Predictions of a model fitted to DFT for materials that may not exist (not first-principles results)

crystal & symmetry & functional & result \\
\hline
Ga$_{4}$Sn$_{2}$O$_{9}$ & P$\bar{3}$c1 & ML-r2SCAN+U & orientation-averaged linear expansion coefficient α(300 K) 8.8 ppm/°C \\
Ga3Si4BAu4O20 & P21/m & ML-r2SCAN, quasi-harmonic to first order & mean linear thermal expansion coefficient at 300 K from r2SCAN 4.4 ppm/°C \\
Y$_{3}$Pt$_{5}$Bi$_{5}$ & Cmme & ML-r2SCAN+rVV10, quasi-harmonic to first order & mean linear thermal expansion coefficient at 300 K from r2SCAN 11.6 ppm/°C \\
Y$_{5}$ZnSn$_{3}$ & P6$_{3}$/mcm & ML-r2SCAN, quasi-harmonic to first order & mean linear thermal expansion coefficient at 300 K from r2SCAN 12.1 ppm/°C \\
Th$_{3}$V$_{2}$Fe$_{6}$As$_{6}$P & Amm2 & ML-r2SCAN, quasi-harmonic to first order & mean linear thermal expansion coefficient at 300 K from r2SCAN 11.1 ppm/°C \\
LaBeB3O7 & Pc & ML-r2SCAN, quasi-harmonic to first order & mean linear thermal expansion coefficient at 300 K from r2SCAN 6.1 ppm/°C \\
In5C3 & P21/c & ML-r2SCAN, quasi-harmonic to first order & mean linear thermal expansion coefficient at 300 K from r2SCAN 12.8 ppm/°C \\
beryllium peroxide (BeO$_{2}$) & P4$_{2}$/mnm & ML-r2SCAN & orientation-averaged linear expansion coefficient α(300 K) 5.4 ppm/°C \\
Ta6Nb2Cu3Re4Au & P3 & ML-r2SCAN+rVV10, quasi-harmonic to first order & mean linear thermal expansion coefficient at 300 K from r2SCAN 6.1 ppm/°C \\
AgSc$_{5}$S$_{8}$ & F$\bar{4}$3m & ML-r2SCAN+rVV10 & orientation-averaged linear expansion coefficient α(300 K) 7.3 ppm/°C \\
Sc$_{6}$NbInCu$_{6}$Pd & P$\bar{4}$m2 & ML-r2SCAN, quasi-harmonic to first order & mean linear thermal expansion coefficient at 300 K from r2SCAN 12.3 ppm/°C \\
H$_{14}$C$_{15}$N$_{6}$O$_{4}$ & P2$_{1}$2$_{1}$2 & ML-r2SCAN & orientation-averaged linear expansion coefficient α(300 K) 22.1 ppm/°C \\
Ca3HfNb3N8 & P2/m & ML-r2SCAN, quasi-harmonic to first order & mean linear thermal expansion coefficient at 300 K from r2SCAN 9.8 ppm/°C \\
CsMoN$_{2}$ & Fd$\bar{3}$m & ML-r2SCAN & orientation-averaged linear expansion coefficient α(300 K) 4.4 ppm/°C \\
Ta$_{7}$P$_{4}$ & P4/n & ML-r2SCAN+rVV10 & orientation-averaged linear expansion coefficient α(300 K) 6.3 ppm/°C \\
C$_{6}$H$_{14}$ClNO$_{6}$ & P2$_{1}$ & ML-r2SCAN, quasi-harmonic to first order & mean linear thermal expansion coefficient at 300 K from r2SCAN 23.1 ppm/°C \\
Li$_{3}$Nb$_{3}$Mo$_{4}$B$_{20}$ & Imm2 & ML-r2SCAN, quasi-harmonic to first order & mean linear thermal expansion coefficient at 300 K from r2SCAN 5.7 ppm/°C \\
Al$_{5}$Ge$_{3}$ & P6$_{3}$/mcm & ML-r2SCAN, quasi-harmonic to first order & mean linear thermal expansion coefficient at 300 K from r2SCAN 16.4 ppm/°C \\
HfTi$_{7}$N$_{8}$ & Fm$\bar{3}$m & ML-r2SCAN & orientation-averaged linear expansion coefficient α(300 K) 7.5 ppm/°C \\
Cs$_{3}$AcSb$_{2}$O$_{6}$ & P$\bar{3}$m1 & ML-r2SCAN, quasi-harmonic to first order & mean linear thermal expansion coefficient at 300 K from r2SCAN 14.7 ppm/°C \\
LaMgCo$_{2}$Ni$_{2}$ & Imm2 & ML-r2SCAN, quasi-harmonic to first order & mean linear thermal expansion coefficient at 300 K from r2SCAN 13.0 ppm/°C \\
InAl3Te6 & Pm & ML-r2SCAN & orientation-averaged linear expansion coefficient α(300 K) 10.4 ppm/°C \\
HfCuGe & I4/mmm & ML-r2SCAN & orientation-averaged linear expansion coefficient α(300 K) 10.3 ppm/°C \\
Zr$_{3}$Ga$_{2}$N & P4$_{1}$32 & ML-r2SCAN, quasi-harmonic to first order & mean linear thermal expansion coefficient at 300 K from r2SCAN 8.8 ppm/°C \\
Sr$_{9}$Zn$_{9}$Ni$_{18}$Hg & Im$\bar{3}$m & ML-r2SCAN, quasi-harmonic to first order & mean linear thermal expansion coefficient at 300 K from r2SCAN 15.6 ppm/°C \\
C$_{14}$H$_{8}$N$_{6}$Ni$_{2}$ & C2/c & ML-r2SCAN & orientation-averaged linear expansion coefficient α(300 K) 13.1 ppm/°C \\
Fe$_{2}$NbCu & P4/mmm & ML-r2SCAN, quasi-harmonic to first order & mean linear thermal expansion coefficient at 300 K from r2SCAN 10.5 ppm/°C \\
Zr$_{2}$TaC$_{2}$S & Pmmn & ML-r2SCAN, quasi-harmonic to first order & mean linear thermal expansion coefficient at 300 K from r2SCAN 6.6 ppm/°C \\
GaTaF$_{6}$ & Fm$\bar{3}$m & ML-r2SCAN, quasi-harmonic to first order & mean linear thermal expansion coefficient at 300 K from r2SCAN 23.3 ppm/°C \\
RuCo2 & Pa-3 & ML-r2SCAN, quasi-harmonic to first order & mean linear thermal expansion coefficient at 300 K from r2SCAN 9.8 ppm/°C \\
Na$_{5}$Nd$_{4}$Si$_{4}$O$_{16}$F & I$\bar{4}$ & ML-r2SCAN, quasi-harmonic to first order & mean linear thermal expansion coefficient at 300 K from r2SCAN 11.8 ppm/°C \\
cesium calcium phosphate (CsCaPO$_{4}$) & Pnnn & ML-r2SCAN & orientation-averaged linear expansion coefficient α(300 K) 16.2 ppm/°C \\